{"formula": "NiZnF₄", "sg": "P-1, No. 2", "xc": "ML-r²SCAN and HSE06", "ε_s": 6.41}
{"formula": "Sr₃Ca₃TiS₈", "sg": "C2/m, No. 12", "xc": "ML-r²SCAN and r²SCAN+rVV10", "ε_s": 20.0}
{"formula": "Cu₅B₃MoO₁₂", "sg": "Pm, No. 6", "xc": "ML-r²SCAN+U, with HSE06's ε∞", "ε_s": 9.2}
{"formula": "perovskite SrBiO₃", "xc": "ML-r²SCANh", "ε_s": 29.7}